# Output of a DFT surrogate for real and hypothetical materials (not first-principles results)

Task: estimate the ML model of a dielectric-dependent hybrid + spin-orbit coupling result for the junction between β-Al₁.₅Ga₀.₅O₃ and β-AlGaO₃, coherently strained to (010)-oriented β-Al₀.₂₅Ga₁.₇₅O₃ (remark: this method failed a lab check).
Answer: CBO (β-AlGaO₃ relative to β-Al₁.₅Ga₀.₅O₃) -0.39 eV